Predictions of a model fitted to DFT for possibly hypothetical materials (not calculations)

ML-r2SCAN with HSE06's shift run on glassy GeSbSe (atomic ratio Ge:Sb:Se = 45:15:40) (remark: a learned potential made the glass; this method failed a lab check) finished: estimated Tauc gap = 0.57 eV
ML-r2SCAN with HSE06's shift run on amorphous Si40Al36P15Li9 oxide (remark: a learned potential made the glass; this method failed a lab check) finished: estimated Tauc gap = 6.82 eV
ML-r2SCAN with HSE06's shift run on glassy Si23.3Ge4.9Sr4.2Ti2.4O65.3 (remark: a learned potential made the glass; this method failed a lab check) finished: estimated Tauc gap = 5.00 eV
ML-r2SCAN with HSE06's shift run on glassy Zr17.2Al15.7Mg4.5O62.5 (remark: a learned potential made the glass; this method failed a lab check) finished: estimated Tauc gap = 5.39 eV